Approximate values from a learned model for real and hypothetical materials (not simulated directly):

* LiScIn4Se8 [R3m]: ML-DFT-HSE06 predicted band gap 0.85 eV
* Si(110)/TiNi interface: ML-DFT-r2SCAN interface energy -0.19 J/m²
* P63/mmc Cr2AlC(0001) on Fm-3m CoSi2(110): ML-r²SCAN+rVV10 (remark: this method failed a lab check) work of separation 4.98 J/m²
* ZnAl10O16 [R3m], Ni on Al's site: ML-DD-RSH-CAM (remark: further charges may be stable) transition level above valence band (+1/0) 1.43 eV
* Pd(001) on MoSi2(101) (molybdenum disilicide structure): ML-r²SCAN+rVV10 (remark: this method failed a lab check) work of separation 4.47 J/m²
* Sc9Mo2WO18 [P-3c1]: ML-DFT-HSE06 electronic permittivity 4.96
* Pd(111) contact to 1L PbI2: ML-r²SCAN+rVV10 with HSE06 band edges (remark: this method failed a lab check) electron barrier 0.66 eV
* monoclinic YNbO4(22-1)/hexagonal WSe2(0001) junction: ML-r²SCAN+rVV10 with HSE06 band edges valence offset (film less substrate) -2.86 eV
* LiK2Sb [#225], substitutional O on the Sb site: ML-r²SCAN+rVV10 with HSE06 band edges (remark: further charges may be stable) transition level above valence band (+1/0) 0.97 eV
* Sc9C10 [#65]: ML-DFT-r2SCAN bulk modulus 142 GPa
* CaTbScSe4 [#62]: ML-r²SCAN, quasi-harmonic to first order mean linear thermal expansion at 300 K by r2SCAN 12.1 10⁻⁶/K
* Al9In3Cu2Ni2Sn [#160]: ML-DFT-r2SCAN plasma frequency 5.46 eV
* cubic magnesium silicide, substitutional Cr on the Si site: ML-r²SCAN with HSE06 band edges (remark: further charges may be stable) transition level above valence band (+1/0) 0.16 eV
* a-Zr0.7P0.3O1.31N0.56/GaN gate stack: ML-r²SCAN with hybrid band edges (remark: a learned potential made the glass; this method failed a lab check) electron barrier 1.37 eV
* Fm-3m BaSe(100) on Cm InGa3N4(010) [wurtzite (11-20)]: ML-r²SCAN+rVV10 (remark: this method failed a lab check) work of separation 0.76 J/m²
* rhombohedral B6As(10-11)/rhombohedral B(10-11) junction: ML-r²SCAN+rVV10 with HSE06 band edges valence offset (film less substrate) -1.60 eV
* BeZnTe2 [#26], neutral Be-site vacancy, Be-rich: ML-DFT-r2SCAN formation energy 2.24 eV
* cubic Al(100)/trigonal Ho2O2Se(01-11) contact: ML-r²SCAN+rVV10 with HSE06 band edges (remark: this method failed a lab check; 4f levels left out) electron barrier 0.89 eV
* Tl4SrCu3F12 [#229]: ML-DFT-r2SCAN predicted band gap 0.71 eV
* a-SiO2/(Ga,Eu)Ox/a-HfO2 (Ga:Eu = 75:25 in the interlayer): ML-DFT-r2SCAN (remark: a learned potential made the glass; this method failed a lab check; the HfO2 is largely crystalline) threshold shift -0.046 V
* TiRu2Ge3 [#123]: ML-DFT-r2SCAN shear modulus 65 GPa
* NdCuS2 [P21/c], W on S's site: ML-DFT-HSE06 (remark: further charges may be stable; 4f levels left out) transition level above valence band (+1/0) 0.89 eV
* MgS1−xTex (x = 0.6875)/ZnxMg1−xTe (x = 0.875) heterojunction, pseudomorphic on InAs(001): ML-HSE06 with spin–orbit coupling (remark: this method failed a lab check) hole barrier from the first layer into the second -0.68 eV
* Ca2La3CdAg3S9 [#14], (10-1)-oriented surface: ML-r²SCAN+rVV10 ionization energy 5.05 eV